Machine-learning estimates, not calculations

formula, functional, remark, result
cubic RbCaF3(100)/cubic GaSb(100), ML-r²SCAN+rVV10, -, work of interfacial separation 0.58 J m-2
cubic LuS(100)/C15 YRh2(100), ML-r²SCAN+rVV10, -, work of interfacial separation 2.55 J m-2
rhombohedral Pd20Te7(01-12)/orthorhombic BaZnOS(010), ML-r²SCAN+rVV10, this method failed a lab check: work of separation, work of interfacial separation 0.85 J m-2
cubic ZnS(111)A/cubic PbSe(111), ML-r²SCAN+rVV10, -, work of interfacial separation 0.43 J m-2
Cmc21 SrBi2Ta2O9(100) on Ibam Na3AgO2(001), ML-r²SCAN+rVV10, -, work of interfacial separation 0.66 J m-2
cubic LaRu2(110)/tetragonal PbTiO3(100), ML-r²SCAN+rVV10, this method failed a lab check: work of separation, work of interfacial separation 2.16 J m-2
tetragonal Sn(100)/hexagonal CuAlO2(11-20), ML-r²SCAN+rVV10, this method failed a lab check: work of separation, work of interfacial separation 0.63 J m-2
Pm-3m HfIr3(100) on Cmce BaB2Se6(001), ML-r²SCAN+rVV10, this method failed a lab check: work of separation, work of interfacial separation 2.44 J m-2
hexagonal Tm(0001)/cubic SrPd2(111), ML-r²SCAN+rVV10, -, work of interfacial separation 2.54 J m-2
Ce(001) on SiO2(110) (rutile structure), ML-r²SCAN+rVV10, this method failed a lab check: a work of adhesion's change between two substrates, work of separation (WoS) 1.89 J m-2
tetragonal Cr5B3(112)/orthorhombic TiGe2(111), ML-r²SCAN+rVV10, -, work of interfacial separation 3.88 J m-2
monoclinic Nb2Se(001)/hexagonal CdSe(10-10), ML-r²SCAN+rVV10, this method failed a lab check: work of separation, work of interfacial separation 0.81 J m-2
α-Ga(111)/tetragonal CuGaTe2(110), ML-r²SCAN+rVV10, this method failed a lab check: work of separation, work of interfacial separation 0.89 J m-2
hexagonal Mg(0001)/cubic LaP(100), ML-r²SCAN+rVV10, this method failed a lab check: work of separation, work of interfacial separation 0.9 J m-2
cubic YZn(100)/cubic SrTiO3(100), ML-r²SCAN+rVV10, this method failed a lab check: work of separation, work of interfacial separation 2.48 J m-2
monoclinic BiVO4(010)/α-CdP2(010), ML-r²SCAN+rVV10, -, work of interfacial separation 0.7 J m-2